{"formula": "Cd(101̄0)/monolayer GaTe contact", "xc": "ML-r²SCAN+rVV10", "unrelaxed work of separation [J/m²]": 0.32}
{"formula": "Sn(100)/monolayer SnSe₂ contact", "xc": "ML-r²SCAN+rVV10", "unrelaxed work of separation [J/m²]": 0.70}